Surrogate-model predictions

wurtzite GaN in P63mc, As on Ga's site next to Cl on N's site; ML-estimated DFT-HSE06; binding energy (positive if they attract) (As_Ga(+2) + Cl_N(+2) → As_Ga–Cl_N(+4)): -2.02 eV
Si2N2O in Cmc21, Lu on Si's site next to Zn on Si's site; estimated DFT-HSE06; binding energy (positive if they attract) (Lu_Si(0) + Zn_Si(0) → Lu_Si–Zn_Si(0)): 0.98 eV
Si-I, Al_Si–Au_Si complex; ML-estimated DFT-HSE06; binding energy (positive if they attract) (between neutral defects): 1.33 eV
HfZrO4 in Pc, Re_Hf–Sb_Hf complex, alloy with ordered site occupancy; ML-predicted DFT-HSE06; binding energy (positive if they attract) (Re_Hf(-2) + Sb_Hf(-1) → Re_Hf–Sb_Hf(-3)): -0.03 eV